# ML estimates for materials that may not exist (not calculations)

We ran ML-r2SCAN+rVV10 on rhombohedral RbNa2TlBr6 (R3) and found that its bulk modulus is 17 GPa. We ran ML-r2SCAN meta-GGA on amorphous WHf alloy (atomic ratio W:Hf = 60:40) (remark: a learned potential made the glass; the modulus is about 15% above a fully relaxed glass's) and found that its Young's modulus is 144 GPa. We ran ML-GGA-PBEsol on the monoclinic AlAs2W5C3 (101) surface (C2/m) and found that its work function is 4.6 eV. We ran ML-r2SCAN meta-GGA on the monoclinic MgIn4Sn (11-1) surface (C2/c) and found that its surface energy is 0.4 J/m². When rhombohedral MgAl2Te4 (R-3m) is calculated with ML-HSE06 hybrid DFT, the estimated band gap is 1.4 eV. We ran ML-HSE06 + spin-orbit coupling on Ga0.1875Al0.8125P/AlP0.5625As0.4375 (substrate: GaAs0.5625P0.4375(001)) (remark: this method failed a lab check) and found that its hole barrier from the first layer into the second is -0.1 eV. When Si0.75Ge0.25/Si on Si0.78125Ge0.21875(001) is calculated with ML-HSE06 + spin-orbit coupling (remark: this method failed a lab check), the hole barrier from the first layer into the second is 0.2 eV. We ran ML-r2SCAN meta-GGA on orthorhombic ZnRu5Al6 (Immm) and found that its shear modulus is 115 GPa.